Output of a DFT surrogate (not calculations):

Calculations on Cu₂LaTi₂ in I4/mmm with ML-r2SCAN yield an imaginary dielectric function ε_2 (interband only) at 3 eV of 11.6.
Calculations on the (110) surface of Ti3AlN in Pm-3m with ML-r2SCAN yield a tensile surface stress τ averaged over in-plane directions of 1.58 N/m.
Calculations on Si0.15625Ge0.84375/Sn on InP(001) with ML-HSE06+SOC yield a predicted band gap of Si₀.₁₅₆₂₅Ge₀.₈₄₃₇₅ of 0.365 eV.
Calculations on Fe₃Ni₆Pt₄₀Rh₉Sc₂ in P6₃/mmc with ML-r2SCAN yield a magnitude of the spin polarisation P at the Fermi energy of 4.5 %.